# Values estimated by a neural network for known or invented materials

compound, space group, case, method, remark, result
cubic intermetallic LuCu₂Ga, No. 225, -, ML-DFT (r2SCAN), -, phonon-limited resistivity at 300 K 18 μΩ cm
monoclinic lanthanum dysprosium antimonide (La₅Dy₂Sb₂), No. 8, -, ML-DFT (r2SCAN), 4f levels left out, estimated band gap 0.0 eV
orthorhombic mercury monohydride (HgH), No. 70, -, ML-hybrid DFT (HSE06), -, estimated band gap 0.4 eV
In₀.₁₂₅Al₀.₈₁₂₅Ga₀.₀₆₂₅As₀.₀₆₂₅P₀.₉₃₇₅/AlGaAs (Al content 75%) heterojunction on GaAs(001), -, -, ML-HSE06 + SOC, this method failed a lab check, electron barrier from the first layer into the second 0.4 eV
triclinic BaEuHf₂B₄O₁₂, No. 1, -, ML-DFT (r2SCAN), without LO-TO splitting, highest zone-center phonon 1379 cm⁻¹
Zn3NbSe2Te2, Cmm2, -, ML-DFT (r2SCAN), -, electronic permittivity 9
orthorhombic strontium sulfite (SrSO₃), No. 62, "oxygen self-interstitial, in the growth environment that most promotes this defect", ML-r²SCAN with HSE06 band edges, further charges may be stable, formation energy with Fermi level in mid gap 2.2 eV
BeAl₂O₄ (100) (Pnma) with a Mg (0001) (P6₃/mmc) overlayer, -, -, ML-r²SCAN+rVV10 with HSE06 band edges, this method failed a lab check, electron barrier 4.0 eV
Ir alloyed with Ga (T = 900 K), -, -, ML-DFT (r2SCAN), -, free energy of segregation to grain boundaries -0.4 eV
tetragonal Cs₃AsCl₆, No. 84, -, ML-r²SCAN+rVV10, -, estimated band gap 3.6 eV
a-(HfO₂)₀.₄₄₁(ZrO₂)₀.₄₂₉(Nb₂O₅)₀.₀₇₉(Al₂O₃)₀.₀₅₁, -, -, ML-DFT (r2SCAN), a learned potential made the glass, static dielectric constant 21
Tutton salt Tl₂Zn(SeO₄)₂·6H₂O, -, "(010) face, from the bulk band edges", ML-hybrid DFT (HSE06), -, ionization energy 7.6 eV
orthorhombic barium zinc fluoride (BaZnF₄), No. 36, -, ML-r²SCAN+rVV10, without LO-TO splitting, highest zone-center phonon 488 cm⁻¹
a-Hf₀.₄₅Al₀.₂₆Zr₀.₁₆Si₀.₁₃O₀.₆₆N₀.₈₀₇, -, -, ML-r²SCAN+rVV10, a learned potential made the glass, formation energy -2.4 eV/atom
PbSnO₃/Ba₀.₅Pb₀.₅Hf₀.₂₅Ti₀.₇₅O₃ heterojunction on LaAl₀.₇₅Lu₀.₂₅O₃(001), -, -, an ML model of a dielectric-dependent hybrid + SOC, this method failed a lab check, hole barrier from the first layer into the second -0.3 eV
trigonal indium chromium vanadium fluoride (InCrVF₆), No. 149, -, ML-r²SCAN+U, -, estimated band gap 1.4 eV
TiNi on AlAs(001), -, -, ML-DFT (r2SCAN), -, interface energy 0.5 J/m²
tetragonal Na₁₀Mg₃Zn₂Si₅Te₂₀, No. 121, (001) face, ML-DFT-PBEsol, -, surface energy 0.3 J/m²
cubic tantalum nickel nitride (Ta₄Ni₂N), No. 227, -, ML-DFT-PBEsol, -, bulk modulus 265 GPa
triclinic KMn(CO₃)₂, No. 2, -, ML-r²SCAN+U, -, electron effective mass 10 electron masses
orthorhombic intermetallic ZrSn₂Ru₂₈Pt₇, No. 65, (100) face, ML-DFT (r2SCAN), -, work function 4.8 eV
monolayer ZrS3 on Ag(110), -, -, ML-r²SCAN+rVV10, -, unrelaxed work of separation 0.8 J/m²
MgSnAs2, I-42d, "Mg migration by the vacancy mechanism, charge: 2, path: the easiest", ML-HSE06 on a learned potential's paths, -, migration barrier 1.0 eV
orthorhombic Li₃Ag₂RhGa₄Al₂O₁₂, No. 63, (111) face, ML-DFT (r2SCAN), -, ionization energy 4.4 eV